Estimates from a network trained on simulations for materials that may not exist (not calculations).

Q: What does ML-r2SCAN+rVV10 with HSE06 band edges give for Fm-3m Xe(100) on Fm-3m LiI(100)?
A: The VBO (Xe relative to LiI) is -1.91 eV.

Task: estimate the ML-r2SCAN+rVV10 with HSE06 band edges result for Fd-3m MgIn2S4(100) on P21/c La2Si2O7(001).
Answer: VBO (MgIn2S4 relative to La2Si2O7) 1.33 eV

Q: What does ML-r2SCAN+rVV10 with HSE06 band edges give for InGaP2(100) [P-4m2] [zincblende (110)] covered by BeO(11-20) [P63mc], coincidence cell 3?
A: The VBO (BeO relative to InGaP2) is -3.57 eV.

Q: What does ML-r2SCAN+rVV10 with HSE06 band edges give for Fm-3m NaCl(110) on Fdd2 Au2O3(110), fit 2?
A: The VBO (NaCl relative to Au2O3) is -1.44 eV.

Q: What does ML-r2SCAN+rVV10 with HSE06 band edges give for MgBe2N2(0001) [P-3m1] covered by ZnO(11-20) [P63mc]?
A: The VBO (ZnO relative to MgBe2N2) is -1.33 eV.

Task: estimate the ML-r2SCAN+rVV10 with HSE06 band edges result for Sb2Se3(100) [Pnma] covered by RbO(011) [Immm].
Answer: VBO (RbO relative to Sb2Se3) 0.53 eV

Task: estimate the ML-r2SCAN+rVV10 with HSE06 band edges result for ZnAl2S4(111) [Fd-3m] covered by La2O3(0001) [P-3m1].
Answer: VBO (La2O3 relative to ZnAl2S4) -1.01 eV

Q: What does ML-r2SCAN+rVV10 with HSE06 band edges give for Si(100) [Fd-3m] covered by Sr3P4(110) [Fdd2]?
A: The VBO (Sr3P4 relative to Si) is -0.24 eV.

Task: estimate the ML-r2SCAN+rVV10 with HSE06 band edges result for GeTe(100) [Fm-3m] covered by AlP(110) [F-43m].
Answer: VBO (AlP relative to GeTe) -1.47 eV

Task: estimate the ML-r2SCAN+rVV10 with HSE06 band edges result for Pa-3 PtP2(100) on Fd-3m Ge(110), fit 3.
Answer: VBO (PtP2 relative to Ge) -0.82 eV

Task: estimate the ML-r2SCAN+rVV10 with HSE06 band edges result for AgScSe2(10-10) [P-3m1] covered by CsF(100) [Fm-3m].
Answer: VBO (CsF relative to AgScSe2) -1.63 eV

Task: estimate the ML-r2SCAN+rVV10 with HSE06 band edges result for CsS(101) [Immm] covered by CaSe(100) [Fm-3m].
Answer: VBO (CaSe relative to CsS) 0.23 eV